ThCl2 (thorium dichloride) in No. 194 / ML-r2SCAN+rVV10 / distance to the next conduction band: 0.13 eV
B2TeS2 in No. 109 / ML-r2SCAN / distance to the next conduction band: 0.15 eV
C8H9Bi3O in P-1 / ML-r2SCAN+rVV10 / distance to the next conduction band: 0.18 eV
Sr4BiScSn4O15 in No. 65 / ML-r2SCAN / distance to the next conduction band: 0.65 eV
Sr2Zn2AuF11 in No. 2 / ML-r2SCAN / distance to the next conduction band: 2.29 eV
YZrO2N in Pna21 / ML-r2SCAN / distance to the next conduction band: 0.03 eV
Sr2Lu2Ge4O13 in No. 1 / ML-r2SCAN / distance to the next conduction band: 1.60 eV
C16H16N2O2W2 in No. 15 / ML-r2SCAN+rVV10 / distance to the next conduction band: 0.01 eV